# Properties predicted by machine learning for known or invented materials

Er3Tm3Al4Ge8 (C2/m) by ML-r2SCAN → shear modulus G 52 GPa
CdP2(010) covered by NbIr(101) by ML-r²SCAN+rVV10 (remark: this method failed a lab check) → work of interfacial separation 2.3 J/m^2
Pt4AgBi (F-43m) by ML-r2SCAN → unscreened plasma frequency 4.1 eV
a-Si0.67B0.17Zr0.16O1.46N0.3 by ML-r2SCAN (remark: a learned potential made the glass) → ε(0) 6.0